However they are worded, all statements below give machine-learned estimates of the named method's results, not calculations or measurements. Some random noise has been added.

In the case of the complex formed by Bi on the C site and Sb on the C site (Bi_C–Sb_C) in 4H-SiC, the binding energy of the complex (> 0 is attractive) for neutral defects from estimated HSE06 is 0.2 eV.
Our estimated HSE06 estimate of the pair binding energy (neutral pair from neutral constituents, positive = bound) for interstitial O next to interstitial Zr in monoclinic ZrO2 (P21/c) is about 5.3 eV.
For the pairing energy for neutral defects (positive means attraction) of the (W(i) + Ti(Ge)) complex in α-quartz germanium oxide (No. 152), estimated HSE06 yields about 0.51 eV.
If estimated HSE06 is used for a bromine dopant on an oxygen site neighboring interstitial scandium in rutile SnO$_{2}$ (#136), the resulting E$_{b}$ for neutral defects (isolated defects minus complex) is -0.6 eV.
